Learned estimates of DFT results (not simulated directly):

Q: What does ML-r²SCAN give for TiNb5 [Cmmm]?
A: The crystal binding energy relative to isolated atoms is 6.14 eV/atom.

Task: estimate the ML-r²SCAN result for Sc3Al4Si6 [P-3m1].
Answer: crystal binding energy relative to isolated atoms 4.55 eV/atom

Task: estimate the ML-r²SCAN result for Ti2VIr [P42/mmc].
Answer: crystal binding energy relative to isolated atoms 5.91 eV/atom

Q: What does ML-r²SCAN+rVV10 give for NaEuAsSe3 [P21/c]?
A: The crystal binding energy relative to isolated atoms is 3.62 eV/atom.

Q: What does ML-r²SCAN give for Y2LaGaO6 [P21/c]?
A: The crystal binding energy relative to isolated atoms is 6.54 eV/atom.

Q: What does ML-r²SCAN give for Mg3Ga2Hg2Pd4 [P-3m1]?
A: The crystal binding energy relative to isolated atoms is 3.03 eV/atom.

Task: estimate the ML-r²SCAN result for WFe6Sb5 [Cmmm].
Answer: crystal binding energy relative to isolated atoms 3.82 eV/atom

Q: What does ML-r²SCAN give for MoGaP [P4/nmm]?
A: The crystal binding energy relative to isolated atoms is 4.39 eV/atom.

Task: estimate the ML-r²SCAN result for Ra2Mn2CrCuO7 [Cm].
Answer: crystal binding energy relative to isolated atoms 5.02 eV/atom

Task: estimate the ML-r²SCAN result for Au3RhCu [Cmcm].
Answer: crystal binding energy relative to isolated atoms 3.85 eV/atom

Task: estimate the ML-r²SCAN result for Cs6Si8B3As5WAu2 [P4bm].
Answer: crystal binding energy relative to isolated atoms 3.88 eV/atom

Q: What does ML-r²SCAN give for Ba7Sr3Ag5Pd2 [Cm]?
A: The crystal binding energy relative to isolated atoms is 2.76 eV/atom.

Q: What does ML-r²SCAN give for Zr2Co9Ga [P4/mmm]?
A: The crystal binding energy relative to isolated atoms is 4.82 eV/atom.

Task: estimate the ML-r²SCAN result for Ni3Pd5Se [Amm2].
Answer: crystal binding energy relative to isolated atoms 4.16 eV/atom

Task: estimate the ML-r²SCAN+rVV10 result for TmCoH [P42/mmc].
Answer: crystal binding energy relative to isolated atoms 4.45 eV/atom

Task: estimate the ML-r²SCAN result for Ca6FeRe3Pt14 [R-3m].
Answer: crystal binding energy relative to isolated atoms 5.71 eV/atom